Surrogate-model predictions

surrogate HSE06 predicts that an iron dopant on an aluminum site neighboring an interstitial oxygen atom in w-aluminium nitride (remark: shallow levels aren't counted) has a (2−/3−) CTL above the VBM of 4.63 eV.

surrogate r2SCAN gives vacancy-mediated fluorine diffusion on the carbon sublattice in 3C-carborundum (q=-1) a migration barrier of 4.03 eV.

ML-HSE06 predicts that an interstitial fluorine atom neighboring an interstitial hydrogen atom in elemental silicon-I has a pairing energy for F_i^+ + H_i^- → (F_i-H_i)^0 (energy cost of separating the pair) of 1.57 eV.

surrogate HSE06 gives a lutetium dopant on a hafnium site neighboring the hafnium self-interstitial in monoclinic hafnium(IV) oxide (P21/c) a pairing energy for Lu_Hf^- + Hf_i^- → (Lu_Hf-Hf_i)^2- (energy cost of separating the pair) of 0.12 eV.